Values estimated by a neural network for known or invented materials (not calculations).

crystal; method; Φ_Bn [eV]
Ti(0001)/rock salt-type LiF(001) interface; ML-r²SCAN+rVV10 with HSE06 band edges; 4.61
Sb(0001)/TiO2(001) (anatase type) interface; ML-r²SCAN+rVV10 with HSE06 band edges; 0.25